Machine-learning estimates, not calculations

Pmmn Ag3Sn(001) on top of P-3m1 BaMg2Sb2(10-11) was studied in estimated r2SCAN+rVV10 (remark: this method failed a lab check: work of separation), where its work of separation equals 0.8 J/m².
Fm-3m NiSi2(111) on top of Fm-3m LiBr(100) was studied in estimated r2SCAN+rVV10 (remark: this method failed a lab check: work of separation), where its work of separation equals 0.28 J/m².
Within estimated r2SCAN+rVV10, Fd-3m Ge(100) on C2/c SrGa4O7(110) is found to have a work of separation of 1.63 J/m².
Within estimated r2SCAN+rVV10, Fddd Sc2S3(001) on top of P21/c La2SiO5(100) is found to have a work of separation of 0.94 J/m².
Within estimated r2SCAN+rVV10, Pm-3m ScPt(111) on P-3m1 Li2CeP2(0001) (remark: this method failed a lab check: work of separation) is found to have a work of separation of 1.5 J/m².
Pm-3m MgAu(100) on top of C2/m Sr2Ru3O10(100) was studied in estimated r2SCAN+rVV10, where its work of separation equals 3.3 J/m².
P-43n Ag3PO4(110) on top of F-43m SiC(110) was studied in estimated r2SCAN+rVV10, where its work of separation equals 2.58 J/m².
a film of TiN(001) on Ta-ended Ta2B(001) was studied in estimated r2SCAN+rVV10 (remark: this method has passed no lab check, and failed one on pairs that react), where its work of separation equals 3.8 J/m².
Within estimated r2SCAN+rVV10, P63/mmc V2AlC(0001) on top of F-43m BeSe(100) (remark: this method failed a lab check: work of separation) is found to have a work of separation of 2.1 J/m².
I41md TaP(103) on top of R-3m NaErS2(10-14) was studied in estimated r2SCAN+rVV10 (remark: this method failed a lab check: work of separation), where its work of separation equals 0.61 J/m².
R-3m MoB2(10-14) on P-3m1 Sc2C(0001) was studied in estimated r2SCAN+rVV10, where its work of separation equals 3.38 J/m².
Within estimated r2SCAN+rVV10, Pm-3m RbAu(110) on top of P-4m2 InGaAs2(001) [zincblende (100)] is found to have a work of separation of 0.88 J/m².
Within estimated r2SCAN+rVV10, Pnma SrCaGe(100) on P-3m1 BaMg2Bi2(10-11) is found to have a work of separation of 0.8 J/m².
Fd-3m Pd13Te3(100) on top of Pm-3m ScAl3(100) was studied in estimated r2SCAN+rVV10, where its work of separation equals 4.27 J/m².
Within estimated r2SCAN+rVV10, a film of AgMg(110) on MgSiN2(100) (remark: this method failed its lab check) is found to have a work of separation of 1.68 J/m².
Within estimated r2SCAN+rVV10, a film of TiAl(101) on MoO2(010) (remark: this method has passed no lab check, and failed one on pairs that react) is found to have a work of separation of 3.61 J/m².
F-43m BP(110) on top of R-3m TlBiTe2(0001) was studied in estimated r2SCAN+rVV10, where its work of separation equals 0.57 J/m².
Fm-3m Al(100) on top of Pm-3m Pd3Sn(111) was studied in estimated r2SCAN+rVV10, where its work of separation equals 3.06 J/m².
Within estimated r2SCAN+rVV10, Cmcm YGe(111) on top of P63/mmc Be(0001) is found to have a work of separation of 2.13 J/m².
Pm-3n V3Sn(100) on top of Pnma P2O5(100) was studied in estimated r2SCAN+rVV10 (remark: this method failed a lab check: work of separation), where its work of separation equals 0.76 J/m².
Within estimated r2SCAN+rVV10, I4/mmm Gd2BiO2(001) on top of Cmcm TaB(111) is found to have a work of separation of 2.71 J/m².
P-43m Cu3NbSe4(100) on top of F-43m GaAs(100) was studied in estimated r2SCAN+rVV10, where its work of separation equals 1.03 J/m².
Within estimated r2SCAN+rVV10, F-43m AlP(110) on top of P3121 Se(10-10) is found to have a work of separation of 0.58 J/m².
P63/mmc LiO(10-10) on Fm-3m MgO(100) was studied in estimated r2SCAN+rVV10, where its work of separation equals 0.94 J/m².